# Machine-learning estimates for known or invented materials (not first-principles results)

- CaSrAg4 (space group F-43m): ML-DFT-r2SCAN reflectance (650 nm) 80 %
- Zr$_{4}$Ta$_{15}$W$_{12}$ (space group P4/mmm, no. 123): ML-DFT-r2SCAN elastic constant (C13) 167 GPa
- Cd$_{4}$TeSe$_{2}$S (space group P1, no. 1): ML-r²SCAN + spin-orbit coupling conduction spin splitting coefficient α 0.105 eV Å
- amorphous Sn$_{0.76}$In$_{0.16}$Hf$_{0.08}$O$_{1.92}$: ML-r²SCAN+rVV10 (remark: a learned potential made the glass) mean bond length 2.09 Å
- AlZn$_{7}$Ga$_{6}$Br$_{2}$ (space group P4/mmm, no. 123): ML-DFT-r2SCAN Poisson ratio 0.37
- RbBi$_{2}$Cl$_{7}$ (space group P$\bar{1}$, no. 2): ML-r²SCAN+rVV10 hydrostatic bulk modulus 18 GPa
- Nd$_{12}$Mn$_{5}$C$_{15}$ (space group P$\bar{6}$2m, no. 189): ML-DFT-r2SCAN interband ε2 (2 eV) 14
- YCuHg$_{2}$BSe$_{6}$ (space group I$\bar{4}$2m, no. 121): ML-DFT-r2SCAN largest longitudinal g 72 mV m/N